Neural-network predictions for real and hypothetical materials

## interface of In₀.₄₃₇₅Al₀.₃₇₅Ga₀.₁₈₇₅As₀.₉₃₇₅P₀.₀₆₂₅ with Al₀.₈₇₅In₀.₁₂₅As on In₀.₂₅Al₀.₇₅As(001)
ML-HSE06+SOC results
predicted second layer's gap: 1.88 eV

## CuYHf₆ [P6/mmm]
ML-r²SCAN results
lowest plasmon: 15.4 eV

## alpha-bismuth arsenate
ML-r²SCAN results
highest longitudinal phonon frequency at gamma: 900 cm-1

## PdMgBaF₈ [Cmc2₁]
ML-r²SCAN results
electron polaron binding: 319 meV

## Cs4OBr2 [I4/mmm]
ML-r²SCAN+rVV10 results
electron density of states mass: 0.39 m_e

## OsRuI2Br2O4 [Pmm2]
ML-r²SCAN results
Young's modulus: 36.4 GPa

## Sn₁₂Pt₁₁Sr₆ [Ibam]
ML-r²SCAN results
magnetic moment: 0.000 μB per atom

## InLaGeS₄ [P2₁], N-for-S substitution (N_S), at the allowed chemical potentials that minimize its formation energy
ML-r²SCAN+rVV10 with HSE06 band edges results
remark: further charges may be stable
formation energy with Fermi level at valence band top (charge -1): 2.85 eV

## CrZn₂N₃ [Cmc2₁]
ML-r²SCAN results
size of the spin polarisation at Fermi level: 100.0 %

## Sn₈AgRbP₆O₂₄ [P4mm]
ML-r²SCAN results
minimum lattice thermal conductivity: 0.632 W/(m K)

## rhombohedral GeSb₂Te₄(0001)/6H SiC(0001)B
ML-r²SCAN+rVV10 results
interface dipole: -0.36 eV

## WLaON₂ [P2₁/c]
ML-r²SCAN results
Young's modulus: 274 GPa

## MgPdPtSi [I-4m2]
ML-r²SCAN results
density: 9.9 g/cm³

## CuCo₃La₂Sb₄ [P-4m2]
ML-r²SCAN results
absorption of a small sphere in water (400 to 700 nm): 15.5 μm²/μm³

## Sc₄Mg₁₁Y [Pmma]
ML-r²SCAN results
elastic constant (C44): 37.1 GPa

## Lu₄Rb₃KCl₄F₁₂ [P2₁2₁2], T = 300 K
ML-r²SCAN+rVV10 results
lattice thermal conductivity in 100 nm grains: 0.76 W/(m K)

## Li₄Al₅Ge [P4/mmm]
ML-r²SCAN results
unscreened plasma energy of free electrons: 6.62 eV

## AlIrAg₂Ba [P4/mmm]
ML-r²SCAN results
elastic constant (C13): 33 GPa

## Ti3CrAs4P2O24 [P312]
ML-r²SCAN results
electron polaron binding: 268 meV

## V₂SnSr₃O₉ [F-43m]
ML-r²SCAN+U results
elastic constant (C33): 277 GPa

## TiHf₃O₈ [I-42m]
ML-r²SCAN results
reflectance below the gap: 0.147

## NaP₄N₇ [R-3m]
ML-r²SCAN results
isochoric specific heat at 298 K: 0.691 J/(g K)

## Ni₃LaB₂ [P6₄22]
ML-r²SCAN results
highest plasma frequency: 3.49 eV

## Y₂CrLi₃Te₆ [C2/m]
ML-r²SCAN+rVV10 results
distance to the next valence band of its spin: 0.039 eV